Predictions of a model fitted to DFT for real and hypothetical materials:

Formula, Method, Estimated band gap of the second layer [eV]
In0.25Al0.75As/InP0.6875Sb0.3125 on GaAs(001), ML-HSE06 + SOC, 0.551
Al0.0625Ga0.9375As/Al0.25Ga0.75As on InP(001), ML-HSE06 + SOC, 1.01
"interface of InAs₁₋ₓPₓ (x = 0.5) with GaAs₁₋ₓPₓ (x = 0.4375), strained to GaAs (001)", ML-HSE06 + SOC, 1.66
"interface of AlₓGa₁₋ₓAs (x = 0.1875) with AlAs₁₋ₓPₓ (x = 0.75), strained to Ge (110)", ML-HSE06 + SOC, 1.98
"interface of InₓGa₁₋ₓAs (x = 0.4375) with ZnSe₁₋ₓTeₓ (x = 0.625), strained to GaAs (001)", ML-HSE06 + SOC, 1.72
"interface of MgS₀.₆₂₅Se₀.₁₂₅Te₀.₂₅ with In₀.₄₃₇₅Al₀.₅₆₂₅As₀.₈₇₅Sb₀.₁₂₅, strained to In₀.₉₃₇₅Ga₀.₀₆₂₅P (001)", ML-HSE06 + SOC, 1.35
"interface of MgSe₁₋ₓTeₓ (x = 0.75) with CdₓMg₁₋ₓTe (x = 0.125), strained to CdTe (001)", ML-HSE06 + SOC, 2.68
"interface of indium phosphide with Hg₀.₁₂₅Mg₀.₈₇₅S₀.₆₈₇₅Te₀.₃₁₂₅, strained to InP (001)", ML-HSE06 + SOC, 2.23
"interface of HgₓMg₁₋ₓS (x = 0.3125) with Si₁₋ₓGeₓ (x = 0.4375), strained to GaAs (001)", ML-HSE06 + SOC, 0.89
In0.0625Al0.9375N/Al0.125Ga0.875N on Al0.5Ga0.5N(0001), ML-HSE06 + SOC, 3.56
"interface of In₀.₅Al₀.₀₆₂₅Ga₀.₄₃₇₅As with Al₀.₆₂₅Ga₀.₃₇₅As₀.₂₅Sb₀.₇₅, strained to InP (001)", ML-HSE06 + SOC, 1.22
"interface of gallium phosphide with Al₀.₃₇₅Ga₀.₆₂₅As₀.₃₁₂₅P₀.₆₈₇₅, strained to Al₀.₅Ga₀.₅P (110)", ML-HSE06 + SOC, 1.88
In0.875Ga0.125As/In0.25Al0.75As0.375Sb0.625 on InAs(001), ML-HSE06 + SOC, 1.42
"interface of In₀.₃₇₅Al₀.₆₂₅As₀.₄₃₇₅Sb₀.₅₆₂₅ with InAs₁₋ₓPₓ (x = 0.9375), strained to Al₀.₄₃₇₅Ga₀.₅₆₂₅As (001)", ML-HSE06 + SOC, 1.35
"interface of InₓAl₁₋ₓAs (x = 0.4375) with indium phosphide, strained to GaSb (001)", ML-HSE06 + SOC, 0.92
"interface of Al₀.₁₂₅Ga₀.₈₇₅As₀.₆₂₅Sb₀.₃₇₅ with InAs₁₋ₓPₓ (x = 0.5625), strained to Zn₀.₆₂₅Cd₀.₃₇₅Se (001)", ML-HSE06 + SOC, 0.90
"interface of zinc telluride with CdₓMg₁₋ₓSe (x = 0.375), strained to Ge (110)", ML-HSE06 + SOC, 2.39
"interface of indium arsenide with HgₓCd₁₋ₓSe (x = 0.5), strained to GaSb (001)", ML-HSE06 + SOC, 0.487
"interface of In₀.₃₇₅Ga₀.₆₂₅As₀.₀₆₂₅Sb₀.₉₃₇₅ with InₓAl₁₋ₓAs (x = 0.625), strained to InP (110)", ML-HSE06 + SOC, 1.15
Al0.9375Ga0.0625As0.375Sb0.625/MgSe on InP(001), ML-HSE06 + SOC, 3.55
InAs/Al0.125Ga0.875As on GaAs(001), ML-HSE06 + SOC, 1.42
"interface of AlAs₁₋ₓPₓ (x = 0.6875) with GaₓAl₁₋ₓP (x = 0.0625), strained to GaSb (001)", ML-HSE06 + SOC, 0.75
Zn0.3125Cd0.6875Se/AlAs0.625Sb0.375 on GaP(001), ML-HSE06 + SOC, 0.86
CdSe/GaAs0.125Sb0.875 on InAs(001), ML-HSE06 + SOC, 0.473